Estimated by a model fitted to DFT

cubic zirconium nitride (100)/cubic lithium chloride (100) junction by surrogate r²SCAN+rVV10 (remark: this method failed a lab check: work of separation) => separation work 0.6 J/m²
cubic SiGe(110)/monoclinic Cu₂SiSe₃(010) junction by surrogate r²SCAN+rVV10 => separation work 1.9 J/m²
orthorhombic chrome carbide (001)/rock-salt sodium hydride (100) junction by surrogate r²SCAN+rVV10 (remark: this method failed a lab check: work of separation) => separation work 0.9 J/m²
I-42d CuAlTe2(110) on I-42d AgInS2(101) by surrogate r²SCAN+rVV10 => separation work 0.5 J/m²